Estimates for ideal, clean interfaces

| crystal | theory | remark | work of separation [J/m²] |
|---|---|---|---|
| V(110) on top of In2O3(01−12) (corundum type) | estimated r2SCAN+rVV10 | this method failed a lab check: a work of adhesion's change between two substrates | 4.11 |
| monoclinic Gd3BiO3(100) with a cubic HfRu(100) overlayer | estimated r2SCAN+rVV10 | this method failed a lab check: work of separation | 3.02 |
| AuCu3-type TmIn3(110) with a cubic LaMg2(100) overlayer | estimated r2SCAN+rVV10 | - | 2.06 |
| tetragonal TiAl3(112) with a tetragonal NbPd3(112) overlayer | estimated r2SCAN+rVV10 | - | 4.22 |
| F-43m ThNiSn(100) on P41212 TeO2(101) | estimated r2SCAN+rVV10 | - | 2.47 |
| cubic YB12(110) with a fcc Cu(100) overlayer | estimated r2SCAN+rVV10 | - | 3.58 |
| tetragonal MoO2(101) with a L12 ScRh3(111) overlayer | estimated r2SCAN+rVV10 | - | 3.11 |
| rhombohedral Y6WO12(01-12) with a cubic ZrO2(111) overlayer | estimated r2SCAN+rVV10 | - | 1.5 |
| vacancy-ordered double perovskite Cs2ZrCl6(100) with a cubic Yb(100) overlayer | estimated r2SCAN+rVV10 | this method failed a lab check: work of separation | 0.25 |
| Rh(111) on top of Ti-terminated 312 MAX-structured Ti3AlC2(0001) | estimated r2SCAN+rVV10 | this method has passed no lab check, and failed one on pairs that react | 5.96 |
| C2/m TaSb2(10-1) on R-3m AgScO2(11-20) | estimated r2SCAN+rVV10 | this method failed a lab check: work of separation | 0.65 |
| cubic BaF2(111) with a CsCl-type ThTe(110) overlayer | estimated r2SCAN+rVV10 | this method failed a lab check: work of separation | 0.91 |
| orthorhombic Cs2Se3(110) with a rosiaite-type PbSb2O6(10-11) overlayer | estimated r2SCAN+rVV10 | - | 0.6 |
| P-3m1 TiSe2(0001) on R-3m PtCoO2(01-12) | estimated r2SCAN+rVV10 | - | 0.89 |
| cubic TlBr(110) with a monoclinic NbAs2(001) overlayer | estimated r2SCAN+rVV10 | this method failed a lab check: work of separation | 1.07 |
| P4/nmm ZrS(001) on C2/m Ni3Sn4(100) | estimated r2SCAN+rVV10 | - | 1.58 |
| P3121 IrGe4(10-11) on Pm-3m CsCl(110) | estimated r2SCAN+rVV10 | this method failed a lab check: work of separation | 0.37 |
| monoclinic ZrO2(11-1) with a hexagonal AlN(11-20) overlayer | estimated r2SCAN+rVV10 | - | 1.7 |
| Pm-3m TbHg(110) on I4/mmm Pa(101) | estimated r2SCAN+rVV10 | - | 2.87 |
| cubic TiPtSn(110) with a rhombohedral RbTmS2(10-14) overlayer | estimated r2SCAN+rVV10 | - | 1.31 |
| hexagonal Ni3N(0001) with a B2 TiRe(110) overlayer | estimated r2SCAN+rVV10 | - | 5.65 |
| rhombohedral AlF3(0001) with a face-centered cubic Ag(110) overlayer | estimated r2SCAN+rVV10 | this method failed a lab check: work of separation | 0.28 |
| P-3m1 SnSe2(0001) on P3121 BaZnO2(10-10) | estimated r2SCAN+rVV10 | - | 0.38 |
| Ibam SiSe2(100) on F-43m CdSe(100) | estimated r2SCAN+rVV10 | - | 0.21 |
| perovskite YScO3(001) with a hexagonal Tc(10-10) overlayer | estimated r2SCAN+rVV10 | this method failed a lab check: work of separation | 1.85 |
| Pm-3m LaZn(100) on Fd-3m HfMo2(100) | estimated r2SCAN+rVV10 | - | 3.53 |
| bcc Mo(110) with a B2 ErMg(111) overlayer | estimated r2SCAN+rVV10 | - | 3.2 |
| cubic RbI(110) with a ferroelectric orthorhombic ZrO2(210) overlayer | estimated r2SCAN+rVV10 | - | 0.62 |
| tetragonal TaO2(110) with a tetragonal Ti5Si4(101) overlayer | estimated r2SCAN+rVV10 | - | 2.43 |
| α2-Ti3Al(0001) with a fcc Cu(110) overlayer | estimated r2SCAN+rVV10 | - | 3.82 |
| Fm-3m NaBr(100) on Fm-3m Ar(100) | estimated r2SCAN+rVV10 | - | 0.09 |
| rock-salt InTe(110) with a CaCu5-type YCo5(0001) overlayer | estimated r2SCAN+rVV10 | - | 2.16 |